Estimates, from a fitted model

Columns: ML-estimated energy gap [eV]; ML-estimated bulk modulus [GPa]; ML-estimated highest optical phonon frequency [cm⁻¹]; ML-estimated ε_0; ML-estimated ΔH_f [eV per atom]
Mg₀.₉₆Zn₀.₀₄SiAs₂ | 1.93, 67, 410, 10.8, -0.39
CuBiSe₀.₈₄S₀.₁₆O | 0.82, 80, 437, 101, -0.74
Ca2RuF8 | 2.65, 61, 628, 6.7, -3.19
SrGa₂Se₄ (strontium selenogallate) | 2.93, 35, 287, 9.7, -1.23
MgAgPS4 | 2.93, 42, 557, 9.4, -0.72
Yb₂Si₃S₃N₄ | 2.58, 100, 959, 12.0, -1.56
Lu₀.₂₁Tb₀.₇₉VO₄ | 3.56, 130, 892, 11.0, -3.17
Ba3Y2Se6 | 2.34, 44, 215, 15.1, -2.25